Machine-learning estimates, not calculations

Compound  Symmetry  System  Functional  Result
h-BN  P63/mmc  arsenic in place of one nitrogen atom next to a boron atom occupying a nitrogen site  ML-HSE06  stabilization energy of the pair in As_N(0) + B_N(0) → As_N–B_N(0) 1.18 eV
zinc-blende InP  F-43m  Mg on In's site next to interstitial Mn  ML-predicted HSE06  pair binding energy (Mg_In(-1) + Mn_i(+2) → Mg_In–Mn_i(+1)) 0.93 eV